Values estimated by a neural network (not simulated directly).

Ga$_{0.6875}$In$_{0.3125}$P/Al$_{0.75}$In$_{0.25}$P interface on a (001) GaAs substrate | ML-HSE06+SOC (remark: this method failed a lab check) | valence band lineup (In$_{0.3125}$Ga$_{0.6875}$P measured from In$_{0.25}$Al$_{0.75}$P) 0.4 eV
trigonal Y$_8$Zr$_2$ZnAg (P3m1, No. 156) | ML-r²SCAN | shear modulus of elasticity 26 GPa
I-42d AgGaS2(101) on I-42d CuBS2(103) | ML-r²SCAN+rVV10 with HSE06 band edges | valence band lineup (AgGaS$_2$ measured from CuBS$_2$) -0.2 eV
Fr3KLi2Fe2F12 (Pn-3m) | ML-r²SCAN, quasi-harmonic to first order | r2SCAN-calculated average linear thermal expansivity at T = 300 K 35 ppm/°C
tetragonal Na$_2$CdGeS$_4$ (I$\bar{4}$2m, No. 121), (100) slab | ML-r²SCAN | specific surface energy 0.3 J m⁻²
monoclinic Pt$_2$Bi$_3$Sb (P2$_1$, No. 4), neutral V$_{Pt}$ center, platinum chemical potential at its upper limit | ML-r²SCAN | ΔE$_f$ 1.8 eV
C2H7BiO8S (P-1) | ML-r²SCAN+rVV10 (remark: without LO-TO splitting) | highest phonon wavenumber at q = 0 (without LO–TO splitting) 3554 cm^-1
BaSrBi2B2O8 (P2221) | ML-r²SCAN | hole effective mass m$_p$* 2.1 m_e
VB in contact with CdTe (001) | ML-r²SCAN | interfacial energy per unit area (γ$_{int}$) 2.3 J m⁻²
stack with a mixed oxide of dysprosium (75%) and technetium (25%) between amorphous SiO$_2$ and amorphous HfO$_2$ | ML-r²SCAN (remark: a learned potential made the glass; this method failed a lab check; the HfO2 is largely crystalline) | gate threshold voltage shift -0.33 V
single-layer MoTe$_2$/ZrSiS | ML-r²SCAN+rVV10 with HSE06 band edges (remark: this method failed a lab check) | n-type SBH 1.1 eV
tetragonal Ce$_9$Th$_3$Pd$_2$Br$_{12}$Cl$_4$ (I$\bar{4}$m2, No. 119), neutral V$_{Br}$ center, bromine chemical potential at its upper limit | ML-r²SCAN+rVV10 | ΔE$_f$ 3.6 eV
rhombohedral LaZn$_3$As$_3$ (R$\bar{3}$, No. 148), (11$\bar{2}$0) slab | ML-r²SCAN | specific surface energy 0.6 J m⁻²
C18H48Ge4Si (R3) | ML-r²SCAN+rVV10 | electron effective mass m* 0.9 m_e
Hf (10$\bar{1}$1) (P6$_3$/mmc) on an Y$_2$GeO$_5$ (20$\bar{1}$) (C2/c) substrate | ML-r²SCAN+rVV10 with HSE06 band edges (remark: this method failed a lab check) | n-type SBH 1.1 eV
orthorhombic RbHfF$_5$ (Cmce, No. 64), Sr$_{Rb}$ center, optimal growth conditions for forming the defect | ML-r²SCAN with HSE06 band edges (remark: further charges may be stable) | formation energy for E$_F$ in the middle of the band gap -1.7 eV
amorphous Ge23Sn35Se42 | ML-r²SCAN+rVV10 (remark: a learned potential made the glass) | tensile modulus 32 GPa
Ge0.9375Sn0.0625/GaAs on Zn0.4375Mg0.5625S(110) | ML-HSE06+SOC (remark: this method failed a lab check) | valence band lineup (Ge$_{0.9375}$Sn$_{0.0625}$ measured from GaAs) 0.8 eV
glassy zirconium-gallium-copper-nickel (42 at.% Zr, 28 at.% Ga, 20 at.% Cu and 10 at.% Ni) | ML-r²SCAN (remark: a learned potential made the glass) | energy of formation -0.3 eV/atom
orthorhombic AlSi$_4$C$_4$N (Pmn2$_1$, No. 31), (010) slab | ML-r²SCAN | ionization potential 4.4 eV
triclinic BaSc$_2$MgPt$_2$ (P$\bar{1}$, No. 2) | ML-r²SCAN | plasma energy ħω_p 2.3 eV
triclinic MgAl$_5$GaSn (P1, No. 1) | ML-r²SCAN | E$_f$ 0.1 eV/atom
monoclinic Sr$_9$Ta$_3$Ti$_8$In$_{12}$Mo$_4$ (P2$_1$/c, No. 14) | ML-r²SCAN | predicted energy gap 0.0 eV
ZnCr2S4 (C2/m), neutral Cr vacancy, Cr-rich | ML-r²SCAN | ΔE$_f$ 4.5 eV
orthorhombic CoSb (Pnma, No. 62), (101) slab | ML-r²SCAN | specific surface energy 1.0 J m⁻²
rhombohedral Ca$_6$Ru$_2$ON$_6$ (R$\bar{3}$, No. 148) | ML-r²SCAN | bulk modulus 105 GPa
film of Al (100) (Fm$\bar{3}$m) on YB$_2$ (10$\bar{1}$1) (P6/mmm) | ML-r²SCAN+rVV10 (remark: this method failed a lab check) | W$_{sep}$ 2.3 J m⁻²
stack with a mixed oxide of lanthanum (75%) and neodymium (25%) between amorphous SiO$_2$ and amorphous HfO$_2$ | ML-r²SCAN (remark: a learned potential made the glass; this method failed a lab check; the HfO2 is largely crystalline) | gate threshold voltage shift -0.63 V
PbTiO$_3$/LaSc$_{0.5}$Al$_{0.5}$O$_3$ interface on a (001) AgNbO$_3$ substrate | an ML model of a dielectric-dependent hybrid+SOC (remark: this method failed a lab check) | conduction band lineup (LaAl$_{0.5}$Sc$_{0.5}$O$_3$ measured from PbTiO$_3$) 2.8 eV
film of MnPt (110) (P4/mmm) on Pt$_2$Ge (10$\bar{1}$1) (P$\bar{6}$2m) | ML-r²SCAN+rVV10 (remark: this method failed a lab check) | W$_{sep}$ 3.5 J m⁻²
film of VB (010) (Cmcm) on CaF$_2$ (111) (Fm$\bar{3}$m) | ML-r²SCAN+rVV10 (remark: this method failed a lab check) | W$_{sep}$ 0.9 J m⁻²
amorphous Al44Ta35Ti14Se7 oxide | ML-r²SCAN (remark: a learned potential made the glass) | predicted E$_g$ including tail states 3.2 eV